## InBi on top of BAs(001)
ML-r²SCAN with HSE06 band edges results
remark: this method failed a lab check
hole barrier: 0.36 eV

## HfRu on top of InAs(100)
ML-r²SCAN with HSE06 band edges results
remark: this method failed a lab check
hole barrier: 0.66 eV

## ScNi2 on top of InAs(100)
ML-r²SCAN with HSE06 band edges results
remark: this method failed a lab check
hole barrier: 0.80 eV

## Ti5Si3 on top of ZnO(000-1)
ML-r²SCAN with HSE06 band edges results
remark: this method failed a lab check
hole barrier: 2.40 eV

## Ru2B3 on AlGaAs2(110)
ML-r²SCAN with HSE06 band edges results
remark: this method failed a lab check
hole barrier: 0.99 eV

## YGe on top of 6H-SiC(0001)
ML-r²SCAN with HSE06 band edges results
remark: this method failed a lab check
hole barrier: 1.95 eV

## ZrSi on top of ZnO(10-10)
ML-r²SCAN with HSE06 band edges results
remark: this method failed a lab check
hole barrier: 2.70 eV

## RhIn on top of Ge(111)
ML-r²SCAN with HSE06 band edges results
remark: this method failed a lab check
hole barrier: -0.02 eV